Machine-learning estimates, not calculations

[estimated r²SCAN+rVV10] Pm-3m TmMg(100) on a P21/c TaON(100) substrate (remark: this method failed a lab check: work of separation): W_sep = 3.22 J/m2
[estimated r²SCAN+rVV10] I4/mcm V5Si3(100) on a Fm-3m HfN(100) substrate: W_sep = 4.94 J/m2